{"compound": "AgBaCuSiTe4", "space_group": "Cc", "method": "ML-r²SCAN+rVV10", "r2SCAN-BTE orientationally averaged lattice thermal conductivity at 300 K in the isotopically pure limit [W m-1 K-1]": 0.58}
{"compound": "S14SrZn13", "space_group": "P3", "method": "ML-r²SCAN", "r2SCAN-BTE orientationally averaged lattice thermal conductivity at 300 K in the isotopically pure limit [W m-1 K-1]": 6.0}
{"compound": "As12Cd4Mg5P2Sn6", "space_group": "I-42m", "system": "at a temperature of 300 K", "method": "ML-r²SCAN+rVV10", "lattice thermal conductivity κl in the absence of isotopic disorder [W m-1 K-1]": 7.2}
{"compound": "ordered MgSiAs0.5P1.5", "space_group": "C2", "method": "ML-r²SCAN+rVV10", "r2SCAN-BTE orientationally averaged lattice thermal conductivity at 300 K in the isotopically pure limit [W m-1 K-1]": 19.5}
{"compound": "Al2FeInO6", "space_group": "R-3", "system": "at a temperature of 300 K", "method": "ML-r²SCAN+U", "lattice thermal conductivity κl in the absence of isotopic disorder [W m-1 K-1]": 13.5}
{"compound": "V3S4", "space_group": "C2/m", "system": "at 300 K", "method": "ML-r²SCAN", "lattice thermal conductivity κl in the absence of isotopic disorder [W m-1 K-1]": 12.6}
{"compound": "BaMg2As2S3O15", "space_group": "P1", "method": "ML-r²SCAN", "r2SCAN-BTE orientationally averaged lattice thermal conductivity at 300 K in the isotopically pure limit [W m-1 K-1]": 1.31}
{"compound": "Al2Ca2O5", "space_group": "P-3m1", "system": "at a temperature of 300 K", "method": "ML-r²SCAN", "lattice thermal conductivity κl in the absence of isotopic disorder [W m-1 K-1]": 10.2}
{"compound": "AgGaP4Si2", "space_group": "Cc", "method": "ML-r²SCAN+rVV10", "r2SCAN-BTE orientationally averaged lattice thermal conductivity at 300 K in the isotopically pure limit [W m-1 K-1]": 8.7}
{"compound": "InHg2As5O12", "space_group": "C2/c", "system": "at 300 K", "method": "ML-r²SCAN+rVV10", "lattice thermal conductivity κl in the absence of isotopic disorder [W m-1 K-1]": 1.20}
{"compound": "BaMnPr2S5", "space_group": "P-42m", "method": "ML-r²SCAN", "r2SCAN-BTE orientationally averaged lattice thermal conductivity at 300 K in the isotopically pure limit [W m-1 K-1]": 1.62}
{"compound": "AgFr3K2Sb2", "space_group": "R-3m", "system": "temperature: 300", "method": "ML-r²SCAN", "r2SCAN-BTE orientationally averaged lattice thermal conductivity at 300 K in the isotopically pure limit [W m-1 K-1]": 0.42}